Surrogate-model predictions

P-3m1 MgCl2 (0001) with a Fm-3m HoTe (100) overlayer
functional: surrogate r²SCAN+rVV10
remark: this method failed a lab check: work of separation
interfacial work of separation: 0.28 J m-2

P4/mmm TlAlF4 (001) with an I4/mcm Mo5Ge3 (110) overlayer
functional: surrogate r²SCAN+rVV10
remark: this method failed a lab check: work of separation
interfacial work of separation: 0.46 J m-2

R-3m KYS2 (0001) with a C2/m Ni3Sn4 (100) overlayer
functional: surrogate r²SCAN+rVV10
remark: this method failed a lab check: work of separation
interfacial work of separation: 0.34 J m-2

P63/mmc Sr (10-11) with an Im-3m Na (100) overlayer
functional: surrogate r²SCAN+rVV10
interfacial work of separation: 0.58 J m-2

P-3m1 ZrTe2 (0001) with a Pnma Pt2Ge3 (201) overlayer
functional: surrogate r²SCAN+rVV10
interfacial work of separation: 0.59 J m-2

I4/mcm Nb5Si3 (110) with a Pnma Co2Si (001) overlayer
functional: surrogate r²SCAN+rVV10
interfacial work of separation: 4.47 J m-2

Pm-3n Nb3Au(100) on Im-3m K(110)
functional: surrogate r²SCAN+rVV10
interfacial work of separation: 1.16 J m-2

Cmcm InVO4 (010) with a Pnnm PtGe2 (110) overlayer
functional: surrogate r²SCAN+rVV10
remark: this method failed a lab check: work of separation
interfacial work of separation: 1.03 J m-2

P21/m HfTe3(001) on P21 HfZrO4(001) [ferroelectric hafnia (100)]
functional: surrogate r²SCAN+rVV10
remark: this method failed a lab check: work of separation
interfacial work of separation: 0.34 J m-2

P63/mmc Nb2AlC (10-10) with a Pnnm Pd2B (010) overlayer
functional: surrogate r²SCAN+rVV10
interfacial work of separation: 3.23 J m-2

Pm-3m LaB6(111) on Pnma SrZnO2(001)
functional: surrogate r²SCAN+rVV10
remark: this method failed a lab check: work of separation
interfacial work of separation: 1.36 J m-2

CuZn (110)/MgGa2O4 (001) interface
functional: surrogate r²SCAN+rVV10
remark: this method failed a lab check: a work of adhesion's change between two substrates
interfacial work of separation: 0.65 J m-2

P4/mmm FePt (001) with a P4/mmm CoPt (101) overlayer
functional: surrogate r²SCAN+rVV10
interfacial work of separation: 4.78 J m-2

Pmc21 ScAlN2 (010) [wurtzite (10-10)] with a P63/mmc Be (0001) overlayer
functional: surrogate r²SCAN+rVV10
remark: this method failed a lab check: work of separation
interfacial work of separation: 2.25 J m-2

Im-3m Ta (100) with a Fm-3m Ni (100) overlayer
functional: surrogate r²SCAN+rVV10
interfacial work of separation: 4.61 J m-2

F-43m ZnTe (110) with an I4/m Hf5Te4 (100) overlayer
functional: surrogate r²SCAN+rVV10
remark: this method failed a lab check: work of separation
interfacial work of separation: 0.3 J m-2

Zr (0001)/NaTaO3 (120) interface
functional: surrogate r²SCAN+rVV10
remark: this method failed a lab check: a work of adhesion's change between two substrates
interfacial work of separation: 2.27 J m-2

Pnma Sn2S3 (101) with a Pnma Co2Si (101) overlayer
functional: surrogate r²SCAN+rVV10
remark: this method failed a lab check: work of separation
interfacial work of separation: 1.89 J m-2

I4/mcm Ba3SiO5(001) on P63mc CuI(11-20)
functional: surrogate r²SCAN+rVV10
interfacial work of separation: 0.5 J m-2

P-4m2 InGaAs2 (112) [zincblende (110)] with an I-42d CuGaS2 (101) overlayer
functional: surrogate r²SCAN+rVV10
interfacial work of separation: 0.77 J m-2

Im-3m Li (100) with a Fm-3m Co (100) overlayer
functional: surrogate r²SCAN+rVV10
interfacial work of separation: 2.32 J m-2

Fm-3m HoTe(100) on P4/nmm TaMoN(001)
functional: surrogate r²SCAN+rVV10
interfacial work of separation: 1.36 J m-2

Cmcm ZrSi2 (010) with an Ibam Ti6Ge5 (010) overlayer
functional: surrogate r²SCAN+rVV10
interfacial work of separation: 3.1 J m-2

P63mc ZnO (0001)B with a P42/mnm SnO2 (101) overlayer
functional: surrogate r²SCAN+rVV10
interfacial work of separation: 2.11 J m-2

Pnma SrGd2O4 (001) with a Pm-3m SrTl (110) overlayer
functional: surrogate r²SCAN+rVV10
remark: this method failed a lab check: work of separation
interfacial work of separation: 1.04 J m-2

P42/mnm Ti2N (111) with a P63/mmc Tc (10-10) overlayer
functional: surrogate r²SCAN+rVV10
interfacial work of separation: 4.82 J m-2

Pca21 HfO2 (100) with an I4/mcm Fe2B (001) overlayer
functional: surrogate r²SCAN+rVV10
remark: this method failed a lab check: work of separation
interfacial work of separation: 2.04 J m-2

Pnnm CuSe2 (010) with a P42/mnm IrO2 (100) overlayer
functional: surrogate r²SCAN+rVV10
interfacial work of separation: 1.1 J m-2

R-3m RbTbSe2 (0001) with an I4/mcm Ta2Ni (110) overlayer
functional: surrogate r²SCAN+rVV10
remark: this method failed a lab check: work of separation
interfacial work of separation: 0.54 J m-2

Fm-3m LaP (100) with an I4/m Ba2CaWO6 (110) overlayer
functional: surrogate r²SCAN+rVV10
interfacial work of separation: 1.49 J m-2

P4/nmm LaCuOSe (100) with a Fm-3m La (111) overlayer
functional: surrogate r²SCAN+rVV10
remark: this method failed a lab check: work of separation
interfacial work of separation: 1.85 J m-2

Pm-3m VTc (110) with an I-4 Ni3P (110) overlayer
functional: surrogate r²SCAN+rVV10
interfacial work of separation: 4.01 J m-2